# Output of a DFT surrogate for known or invented materials (not simulated directly)

When Ga2CoCrS6 (space group No. 14) (300 K) is calculated with ML-r2SCAN+U, the lattice thermal conductivity κL for 100 nm grains is 4.4 W m-1 K-1.

When LiP4N7 (space group No. 15) (300 K) is calculated with ML-DFT (r2SCAN), the lattice thermal conductivity κL for 100 nm grains is 12.4 W m-1 K-1.

When BaPtF6 (barium hexafluoroplatinate) (space group No. 163) (300 K) is calculated with ML-DFT (r2SCAN), the lattice thermal conductivity κL for 100 nm grains is 1.06 W m-1 K-1.

When La5Bi3Al8O24 (space group No. 146) (300 K) is calculated with ML-DFT (r2SCAN), the lattice thermal conductivity κL for 100 nm grains is 2.18 W m-1 K-1.

When TiSe3O (space group No. 1) (300 K) is calculated with ML-r2SCAN+rVV10, the lattice thermal conductivity κL for 100 nm grains is 1.71 W m-1 K-1.

When Rb2WS4 (space group Pnma) (at 300 K) is calculated with ML-r2SCAN+rVV10, the lattice thermal conductivity κL for 100 nm grains is 0.403 W m-1 K-1.

We ran ML-DFT (r2SCAN) on Mg3SO6 (space group No. 146) (300 K) and found that its lattice thermal conductivity κL for 100 nm grains is 9.7 W m-1 K-1.

When Mg6BiCo(ScO3)6 (space group No. 148) (300 K) is calculated with ML-r2SCAN+U, the lattice thermal conductivity κL for 100 nm grains is 4.4 W m-1 K-1.

When Ga3LuO6 (space group R-3) (at 300 K) is calculated with ML-DFT (r2SCAN), the lattice thermal conductivity κL for 100 nm grains is 3.41 W m-1 K-1.

We ran ML-DFT (r2SCAN) on Gd2ZnSi3O10 (space group No. 19) (300 K) and found that its lattice thermal conductivity κL for 100 nm grains is 2.06 W m-1 K-1.

When Sc3O2F5 (space group No. 62) (300 K) is calculated with ML-DFT (r2SCAN), the lattice thermal conductivity κL for 100 nm grains is 3.56 W m-1 K-1.

When Rb5MgSbO6 (space group P-31c) (at 300 K) is calculated with ML-DFT (r2SCAN), the lattice thermal conductivity κL for 100 nm grains is 1.46 W m-1 K-1.

We ran ML-DFT (r2SCAN) on KZnGaAl2P4 (space group No. 156) (300 K) and found that its lattice thermal conductivity κL for 100 nm grains is 6.6 W m-1 K-1.

When Zn2P2S6 (zinc phosphorus trisulfide) (space group No. 12) (300 K) is calculated with ML-r2SCAN+rVV10, the lattice thermal conductivity κL for 100 nm grains is 1.27 W m-1 K-1.

When Cs3Ho2F9 (space group No. 194) (300 K) is calculated with ML-r2SCAN+U, the lattice thermal conductivity κL for 100 nm grains is 0.70 W m-1 K-1.

When ThAg2P2 (space group No. 164) (300 K) is calculated with ML-DFT (r2SCAN), the lattice thermal conductivity κL for 100 nm grains is 2.14 W m-1 K-1.